FeAl2Ge (Cmcm) by ML-r2SCAN, quasi-harmonic to first order → r²SCAN orientation-averaged coefficient of linear thermal expansion at 300 K 13.5 ppm/K
Al3Cd2Os4 (C2/m) by ML-r2SCAN, quasi-harmonic to first order → r²SCAN orientation-averaged coefficient of linear thermal expansion at 300 K 8.4 ppm/K
Ca6Ti6Ag5Pd13Pt3 (C2/m) by ML-DFT-r2SCAN → αV/3 at 300 K 12.6 ppm/K
orthorhombic PtTiO4 (#74) by ML-r2SCAN, quasi-harmonic to first order → r²SCAN orientation-averaged coefficient of linear thermal expansion at 300 K 4.0 ppm/K
GeS2 (I-42d) by ML-DFT-r2SCAN → αV/3 at 300 K 10.9 ppm/K
cubic PdGe3 (#204) by ML-DFT-r2SCAN → αV/3 at 300 K 10.7 ppm/K
monoclinic ZnSc5N6 (#12) by ML-r2SCAN, quasi-harmonic to first order → r²SCAN orientation-averaged coefficient of linear thermal expansion at 300 K 9.8 ppm/K
hexagonal RbSbTeSe (#187) by ML-r2SCAN+rVV10 → αV/3 at 300 K 21.8 ppm/K
monoclinic InB3N4 (#8) by ML-DFT-r2SCAN → αV/3 at 300 K 3.7 ppm/K
orthorhombic Li2Mo2O7 (#74) by ML-r2SCAN, quasi-harmonic to first order → r²SCAN orientation-averaged coefficient of linear thermal expansion at 300 K 20.1 ppm/K
SmIrSb (Amm2) by ML-DFT-r2SCAN → αV/3 at 300 K 10.0 ppm/K
rhombohedral Mg2SiO4 (#148) by ML-r2SCAN, quasi-harmonic to first order → r²SCAN orientation-averaged coefficient of linear thermal expansion at 300 K 0.8 ppm/K